# A fitted model's guesses for real and hypothetical materials (not simulated directly)

| formula | symmetry | theory | remark | ω_max(Γ) [cm-1] |
|---|---|---|---|---|
| Na2Pb2TeSe2 | R-3m | ML-r2SCAN+rVV10 | without LO-TO splitting | 170 |
| BaTiTeO6 | P312 | ML-r²SCAN | without LO-TO splitting | 694 |
| Cu2FeGeS4 | C2/m | ML-r²SCAN | without LO-TO splitting | 358 |
| LaPr3Al4O12 | Pnma | ML-r2SCAN0 | without LO-TO splitting | 812 |
| Sr3Nd4O9 | Cc | ML-PBE0 | without LO-TO splitting | 579 |
| AuPSe | Pbca | ML-r²SCAN | without LO-TO splitting | 453 |
| Se2FePtSb2 | I-42d | ML-r²SCAN | without LO-TO splitting | 250 |
| GdAl3(BiO3)4 | R32 | ML-r²SCAN | without LO-TO splitting | 723 |
| Ga2SnS | I-42d | ML-r2SCAN+rVV10 | without LO-TO splitting | 287 |
| FeO2 | I4/mmm | ML-r²SCAN | without LO-TO splitting | 763 |
| K2Ge6O13 | C2/m | ML-r2SCANh | without LO-TO splitting | 949 |
| Sc4SnC2As | P-6m2 | ML-r²SCAN | without LO-TO splitting | 517 |
| lead feldspar (PbAl2Si2O8) | C2/c | ML-r²SCAN | without LO-TO splitting | 1149 |
| CaCu2(FeO3)2 | I-42m | ML-r²SCAN | without LO-TO splitting | 672 |
| Na6Ni3MnSb2O12 | P2 | ML-r2SCAN+U | without LO-TO splitting | 622 |
| ZnHfN2 | R-3m | ML-r²SCAN | without LO-TO splitting | 665 |
| CoPtF6 | P-31c | ML-r2SCAN+U | without LO-TO splitting | 618 |
| Na3(CN2)(N3) | Pm-3m | ML-r²SCAN | without LO-TO splitting | 2134 |
| C8H6O2N2S4 | P-1 | ML-r²SCAN | without LO-TO splitting | 3140 |
| Te2H6C9O2 | F-43c | ML-r²SCAN | without LO-TO splitting | 3289 |
| Sr3Mo2O9 | C2/c | ML-HSEsol | without LO-TO splitting | 902 |
| Er3Rh4Hf4 | Immm | ML-r²SCAN | without LO-TO splitting | 208 |
| Cr4Rh7Si6 | Im-3m | ML-r²SCAN | without LO-TO splitting | 392 |
| Zn3SeS2 | I-4m2 | ML-r²SCAN | without LO-TO splitting | 317 |
| FeGaCr4Se8 | F-43m | ML-r²SCAN | without LO-TO splitting | 288 |
| MgZnHgF6 | P-31c | ML-r2SCAN+U | without LO-TO splitting | 502 |
| CuTeO3·6H2O | R3 | ML-r2SCAN+rVV10 | without LO-TO splitting | 3659 |
| Sr2NbN3 | C2/c | ML-r²SCAN | without LO-TO splitting | 902 |
| Mn4As2H4O11 | R3 | ML-r2SCAN+U | without LO-TO splitting | 3227 |
| NaLiY2S4 | Imma | ML-r²SCAN | without LO-TO splitting | 322 |
| Y4Si2O7S3 | I41/amd | ML-r²SCAN | without LO-TO splitting | 1022 |
| Li2WO4 | R3m | ML-r²SCAN | without LO-TO splitting | 938 |